compound & symmetry & system & functional & remark & result \\
\hline
MgGe$_{4}$Se$_{5}$ & R$\bar{3}$m & - & ML-r2SCAN+rVV10 & - & cohesion energy 3.57 eV atom⁻¹ \\
ordered Mg$_{0.5}$Zn$_{0.5}$Se & Cm & vanadium substituting for Mg, in the growth regime where the defect forms most readily & ML-r2SCAN+rVV10 with HSE06 band edges & further charges may be stable & formation energy (charge +2, Fermi level at VBM) -0.41 eV \\
Fr$_{2}$PdPo$_{2}$ & Immm & - & ML-r2SCAN+rVV10 shifted to the HSE06 gap & - & threshold energy for direct absorption of 10 per micrometer 1.70 eV \\
Pt3Cu6Ge & Cmmm & - & ML-r2SCAN+rVV10 & - & absorptive part of the interband relative permittivity at 2 eV 18.7 \\